Surrogate-model predictions

## CuAu-I ordered In0.5Ga0.5As, tungsten–tellurium defect pair (W_In–Te_As), ordered mixed crystal
ML-HSE results
E_bind for (Te_As-W_In) (q = 0) from Te_As (q = +1) + W_In (q = +1) + 2 e⁻ (positive if bound): -0.05 eV

## rock-salt MgO, interstitial silver (Ag_i) diffusion, net charge 0
ML-estimated r²SCAN results
migration barrier: 0.29 eV

## rutile TiO2, interstitial aluminum (Al_i) diffusion, singly positive
ML-predicted HSE results
migration barrier: 1.31 eV

## ZrSiO4 (space group I41/amd), Sb migration by the interstitial mechanism, zircon-type, charge +3
ML-predicted HSE results
migration barrier: 1.52 eV

## hafnon (HfSiO4), hydrogen–zirconium defect pair (H_i–Zr_Si)
ML-estimated HSE results
remark: shallow levels aren't counted
charge-state transition level (1-/2-) referenced to the VBM: 6.98 eV

## beta-Ga2O3 (space group C2/m, No. 12), carbon–nitrogen defect pair (C_i–N_O)
estimated HSE results
E_bind for (N_O-C_i) (q = +2) from N_O (q = 0) + C_i (q = +2) (positive if bound): 1 eV

## 3C-SiC, vacancy-assisted diffusion of substitutional vanadium on silicon sites, net charge 0
ML-predicted HSE results
migration barrier: 4.95 eV

## ferroelectric orthorhombic HfO2, phosphorus–carbon defect pair (P_Hf–C_O)
ML-estimated HSE results
remark: shallow levels aren't counted
charge-state transition level (3-/5-) referenced to the VBM: 5.58 eV

## monoclinic ZrO2 (space group P21/c), Sr on Zr's site next to W on Zr's site
ML-predicted HSE results
remark: shallow levels aren't counted
charge-state transition level (2+/0) referenced to the VBM: 0.88 eV

## diamond-cubic Ge, interstitial ruthenium (Ru_i) diffusion, triply positive
ML-predicted HSE results
migration barrier: 1.09 eV

## alpha-quartz GeO2 (space group P3121, No. 152), germanium–calcium defect pair (Ge_O–Ca_Ge)
ML-estimated HSE results
E_bind for Fermi level at the conduction band minimum (positive if bound): -1.22 eV

## zinc-blende BN, titanium–oxygen defect pair (Ti_B–O_N)
surrogate HSE results
E_bind for (O_N-Ti_B) (q = +2) from O_N (q = +1) + Ti_B (q = +1) (positive if bound): -0.47 eV

## GaSb-I, silicon–scandium defect pair (Si_Ga–Sc_Ga)
estimated HSE results
E_bind for Fermi level in the middle of the gap (positive if bound): 0.04 eV

## alpha-GaN, nitrogen divacancy (V_N–V_N)
ML-predicted HSE results
E_bind for (V_N-V_N) (q = +2) from V_N (q = +1) + V_N (q = +1) (positive if bound): -0.23 eV

## zinc-blende AlAs (space group F-43m, No. 216), molybdenum–lanthanum defect pair (Mo_Al–La_Al)
estimated HSE results
remark: shallow levels aren't counted
charge-state transition level (0/1-) referenced to the VBM: 1.8 eV

## wurtzite ZnO (space group P63mc, No. 186), selenium–carbon defect pair (Se_O–C_O)
estimated HSE results
remark: shallow levels aren't counted
charge-state transition level (0/1-) referenced to the VBM: 2.21 eV